Surrogate-model predictions

estimated HSE06 gives the N-P pair (N_O–P_Hf) in baddeleyite-type hafnia (remark: shallow levels aren't counted) a transition level above valence band (+3/0) of 1.73 eV.

surrogate HSE06 gives the Mo-Se pair (Mo_Ga–Se_N) in wurtzite gallium nitride (P6_3mc, #186) (remark: shallow levels aren't counted) a transition level above valence band (+4/+3) of 0.24 eV.

ML-predicted HSE06 predicts that the N-Sc pair (N_C–Sc_C) in 3C-silicon carbide (remark: shallow levels aren't counted) has a transition level above valence band (+1/0) of 1.18 eV.

ML-HSE06 predicts that the Sn-W pair (Sn_Al–W_Al) in alpha-aluminum oxide (remark: shallow levels aren't counted) has a transition level above valence band (+2/+1) of 4.75 eV.

estimated HSE06 gives the F-K pair (F_S–K_i) in tungstenite (tungsten disulfide) (P6_3/mmc, #194) (remark: shallow levels aren't counted) a transition level above valence band (+1/0) of 0.75 eV.

estimated HSE06 predicts that the Cl-Y pair (Cl_As–Y_Ga) in zincblende gallium arsenide (remark: shallow levels aren't counted) has a transition level above valence band (+2/+1) of 0.92 eV.

ML-HSE06 gives Ba on Zr's site next to Ca on Zr's site in monoclinic ZrO2 (P21/c) (remark: shallow levels aren't counted) a transition level above valence band (0/-2) of 1.53 eV.

estimated HSE06 predicts that the Ag-Cr pair (Ag_B–Cr_i) in h-boron nitride (P6_3/mmc, #194) (remark: shallow levels aren't counted) has a transition level above valence band (+1/0) of 2.07 eV.

ML-predicted HSE06 gives the P-Sb pair (P_Sn–Sb_Sn) in alpha-tin monoxide (P4/nmm, #129) (remark: shallow levels aren't counted) a transition level above valence band (+2/0) of 0.27 eV.

ML-estimated HSE06 gives the Sb-N pair (Sb_Sn–N_i) in rutile tin dioxide (remark: shallow levels aren't counted) a transition level above valence band (+1/0) of 1.92 eV.

estimated HSE06 gives the O-Cu pair (O_Ga–Cu_i) in beta-gallium(III) oxide (remark: shallow levels aren't counted) a transition level above valence band (0/-1) of 3.57 eV.

ML-estimated HSE06 predicts that the Li-vacancy pair (Li_Ca–V_Ca) in cubic calcium fluoride (Fm-3m, #225) (remark: shallow levels aren't counted) has a transition level above valence band (0/-1) of 1.58 eV.

surrogate HSE06 gives the Cd-Si pair (Cd_Y–Si_Y) in C-type yttria (remark: shallow levels aren't counted) a transition level above valence band (+3/+2) of 0.16 eV.

surrogate HSE06 gives the Zr-Cu pair (Zr_Hf–Cu_i) in hafnon (hafnium silicate) (remark: shallow levels aren't counted) a transition level above valence band (-2/-3) of 7.2 eV.

ML-predicted HSE06 predicts that the K-Li pair (K_Si–Li_i) in β-silicon nitride (P6_3/m, #176) (remark: shallow levels aren't counted) has a transition level above valence band (+2/+1) of 0.23 eV.

ML-estimated HSE06 gives the Sn-Fe pair (Sn_Si–Fe_i) in zincblende SiGe (ordered mixed crystal) (remark: shallow levels aren't counted) a transition level above valence band (+1/0) of 0.52 eV.

ML-predicted HSE06 predicts that the Ti-Fe pair (Ti_Si–Fe_i) in diamond cubic silicon (Fd-3m, #227) (remark: shallow levels aren't counted) has a transition level above valence band (+1/0) of 0.78 eV.

estimated HSE06 predicts that Ta on Al's site next to interstitial Cl in wurtzite AlN (P63mc) (remark: shallow levels aren't counted) has a transition level above valence band (+2/+1) of 1.92 eV.

ML-estimated HSE06 gives a Li interstitial defect neighboring a vanadium interstitial defect in zincblende indium phosphide (F-43m, #216) (remark: shallow levels aren't counted) a transition level above valence band (+2/+1) of 0.96 eV.

ML-HSE06 gives a Se-on-P substitution neighboring a vanadium interstitial defect in zincblende gallium phosphide (remark: shallow levels aren't counted) a transition level above valence band (+1/0) of 2.01 eV.

ML-estimated HSE06 predicts that the C-Nb pair (C_W–Nb_W) in 2H-tungsten diselenide (P6_3/mmc, #194) (remark: shallow levels aren't counted) has a transition level above valence band (0/-1) of 0.1 eV.

ML-predicted HSE06 predicts that the Be-Sb pair (Be_Ge–Sb_Ge) in α-quartz germania (remark: shallow levels aren't counted) has a transition level above valence band (+1/0) of 1.76 eV.

ML-estimated HSE06 gives the Mg-O pair (Mg_Hf–O_Hf) in monoclinic HZO (Pc, #7) (ordered mixed crystal) (remark: shallow levels aren't counted) a transition level above valence band (-4/-6) of 4.51 eV.

surrogate HSE06 predicts that the In-vacancy pair (In_B–V_As) in cubic boron arsenide (remark: shallow levels aren't counted) has a transition level above valence band (0/-1) of 1.13 eV.